Surrogate-model predictions

## In2O3 in Ia-3, Ni migration by the interstitial mechanism, bixbyite, charge +3
ML-estimated r2SCAN results
migration barrier: 1.07 eV

## diamond-cubic C, vacancy-mediated Al diffusion on the C sublattice, +1 charge state
surrogate r2SCAN results
migration barrier: 8.73 eV

## rock-salt MgO, vacancy-mediated I diffusion on the O sublattice, -1 charge state
ML-estimated r2SCAN results
migration barrier: 4.96 eV

## rhombohedral LiTaO3, Br diffusing interstitially, -1 charge state
ML-estimated r2SCAN results
migration barrier: 1.06 eV